{"formula": "a-HfO2 with a largely disordered Ti3Tl overlayer", "xc": "ML-r²SCAN", "remark": "a learned potential made the glass; this method failed a lab check", "metal gate effective work function [eV]": 3.66}